{"compound": "Mn3Ti gate electrode on amorphous SiO2", "method": "ML-r2SCAN", "remark": "a learned potential made the glass", "W_sep (unrelaxed) [J m⁻²]": 2.28}
{"compound": "NbIr gate electrode on amorphous ZrO2", "method": "ML-r2SCAN", "remark": "a learned potential made the glass; this method failed a lab check", "effective workfunction Φ_eff [eV]": 4.10}
{"compound": "tetragonal HfO2 (100) contacted by LaPt2 (100), coincidence cell 2", "method": "ML-r2SCAN+rVV10 with HSE06 band edges", "remark": "this method failed a lab check", "n-type Schottky barrier height [eV]": 2.33}
{"compound": "a-Ge–Sb–Se–S (17 at.% Ge, 21 at.% Sb, 21 at.% Se and 41 at.% S)", "method": "an ML model of a learned potential", "dens. [g cm⁻³]": 3.80}